Surrogate-model predictions

| Formula | Symmetry | System | Functional | Result |
|---|---|---|---|---|
| Si2N2O | Cmc21 | C on N's site next to Cl on N's site | ML-estimated hybrid DFT (HSE06) | pairing energy (neutral pair from neutral constituents, energy released on pairing) 1.7 eV |
| 2H-tungsten(IV) selenide | - | Cu_W–Al_W pair | estimated hybrid DFT (HSE06) | pairing energy ((Al_W–Cu_W)^{3-} formed from Al_W^{2-} + Cu_W^{-}, energy released on pairing) 0.05 eV |
| zinc blende gallium(III) arsenide | - | Sr_Ga–In_Ga pair | estimated hybrid DFT (HSE06) | pairing energy (neutral pair from neutral constituents, energy released on pairing) 0.02 eV |
| monoclinic zirconium oxide | No. 14 | Cu_i–P_Zr pair | ML-predicted hybrid DFT (HSE06) | pairing energy ((P_Zr–Cu_i)^{4+} formed from P_Zr^{+} + Cu_i^{3+}, energy released on pairing) 0.61 eV |